Machine-learning estimates, not calculations

Within ML-predicted r2SCAN+rVV10, cubic AuZn(111)/rhombohedral CaPdF6(01-12) (remark: this method failed a lab check: work of separation) is found to have a work of separation of 2.77 J/m².
cubic CdS(110)/hexagonal BN(0001) was studied in ML-predicted r2SCAN+rVV10, where its work of separation equals 0.25 J/m².
Within ML-predicted r2SCAN+rVV10, cubic ThGe(100)/cubic Rh(100) is found to have a work of separation of 4.1 J/m².
Within ML-predicted r2SCAN+rVV10, orthorhombic HfGeTe4(010)/rhombohedral TlBiS2(0001) is found to have a work of separation of 0.2 J/m².
Within ML-predicted r2SCAN+rVV10, Re(0001) on calcium hexaboride-type LaB6(111) (remark: this method has passed no lab check, and failed one on pairs that react) is found to have a work of separation of 3.1 J/m².
Within ML-predicted r2SCAN+rVV10, tetragonal PaAs2(001)/tetragonal TaO2(100) is found to have a work of separation of 1.65 J/m².
Within ML-predicted r2SCAN+rVV10, monoclinic Ni3Sn4(100)/trigonal MgCl2(0001) (remark: this method failed a lab check: work of separation) is found to have a work of separation of 0.45 J/m².
Within ML-predicted r2SCAN+rVV10, I41/a CaMoO4(112) on P63/mmc TlInS2(0001) is found to have a work of separation of 0.28 J/m².
Y(0001) on rock salt-type TaC(001) was studied in ML-predicted r2SCAN+rVV10 (remark: this method has passed no lab check, and failed one on pairs that react), where its work of separation equals 2.91 J/m².
Within ML-predicted r2SCAN+rVV10, hexagonal La(0001)/hexagonal Zr2InN(0001) is found to have a work of separation of 2.48 J/m².
Within ML-predicted r2SCAN+rVV10, orthorhombic Ca2SnO4(101)/cubic InSb(110) is found to have a work of separation of 0.71 J/m².
TiSi2(001) (Cmcm)/tetragonal Bi2O2Se(112) was studied in ML-predicted r2SCAN+rVV10 (remark: this method failed a lab check: work of separation), where its work of separation equals 1.09 J/m².
cubic K(100)/cubic Ta(110) was studied in ML-predicted r2SCAN+rVV10, where its work of separation equals 0.91 J/m².
Within ML-predicted r2SCAN+rVV10, tetragonal BaSe3(101)/cubic SrCl2(111) is found to have a work of separation of 0.29 J/m².
Within ML-predicted r2SCAN+rVV10, trigonal Ag2F(10-10)/tetragonal LaOF(100) (remark: this method failed a lab check: work of separation) is found to have a work of separation of 1.32 J/m².
cubic Bi2Ir2O7(110)/orthorhombic TiSi(110) was studied in ML-predicted r2SCAN+rVV10, where its work of separation equals 3.71 J/m².